Machine-learning estimates, not calculations

Within ML-estimated HSE06, Mg on Zn's site next to Si on Zn's site in zinc-blende ZnSe [F-43m] is found to have a pairing energy ((Mg_Zn–Si_Zn) (q = +2) from Mg_Zn (q = 0) + Si_Zn (q = +2), positive means attraction) of 0.11 eV.